Estimates, from a fitted model

Columns: ML-estimated Debye temperature [K]; ML-estimated thermal conductivity k [W/(cm K)]
Nb8.12Ni4.88 | 370 0.140
W<sub>0.8</sub>Zr<sub>0.2</sub> | 330 0.60
Nd2Ta2Mn3As7Pt13 | 200 0.0498
Os<sub>0.9</sub>Ru<sub>0.1</sub> | 470 0.90
YBrO | 260 0.0388
P6/mmm SrV<sub>6</sub>Ge<sub>6</sub> | 480 0.0340
Cu<sub>3</sub>S<sub>6</sub>Mo | 250 0.0423
P4/mcc CoNb<sub>4</sub>Ge | 410 0.115